Crystal  Theory  Remark  Static dielectric constant
melt-quenched amorphous Na26Se74  ML-r²SCAN  a learned potential made the glass  10.9
amorphous Zr55La29Ba16 oxide  ML-r²SCAN  a learned potential made the glass  21.7
amorphous La49Hf25Zr20Co6 oxide  ML-r²SCAN  a learned potential made the glass  23.4
melt-quenched amorphous Y0.82Sc0.09Si0.09O0.725N0.547  ML-r²SCAN  a learned potential made the glass  20.4
melt-quenched amorphous 87TiO2–13PbO (mol%)  ML-r²SCAN  a learned potential made the glass  32.4
melt-quenched amorphous Al0.51Mg0.43Li0.06O1.084N0.094  ML-r²SCAN  a learned potential made the glass  9.0
melt-quenched amorphous 40HfO2–26.7SrO–22.2SiO2–11.1Ta2O5 (mol%)  ML-r²SCAN  a learned potential made the glass  13.2
amorphous Zr66Bi23Nb9Ta2 oxide  ML-r²SCAN  a learned potential made the glass  25.2
melt-quenched amorphous Si0.86Al0.14O0.493N0.958  ML-r²SCAN  a learned potential made the glass  7.5
amorphous Si64Ti36 oxide  ML-r²SCAN  a learned potential made the glass  6.93
amorphous Si56Mg19La13P12 oxide  ML-r²SCAN  a learned potential made the glass  7.16
melt-quenched amorphous Ti0.73Hf0.17Y0.1O0.78N0.78  ML-r²SCAN  a learned potential made the glass  32.5